compound  symmetry  theory  remark  size of the spin polarisation at Fermi level [%]
Mg2FeCu2ZnAs4  P3m1  ML-r²SCAN  -  0.1
Sc2Fe7Co8Pd21  R3  ML-r²SCAN  -  56.4
manganese platinum antimonide MnPt$_{7}$Sb$_{2}$  C2/c  ML-r²SCAN  -  0.3
CaMgV2C5  Cmcm  ML-r²SCAN  -  0.7
thallium nickel telluride Tl$_{5}$Ni$_{8}$Te$_{10}$  I4/m  ML-r²SCAN  -  2.0
copper manganese vanadium sulfide Cu$_{2}$MnV$_{3}$S$_{8}$  C2/m  ML-r²SCAN+rVV10  -  96.4
Nb3MnZn2C  P-1  ML-r²SCAN  -  0.5
intermetallic SmFeAg$_{4}$  P2$_{1}$/m  ML-r²SCAN  4f moments left out  0.3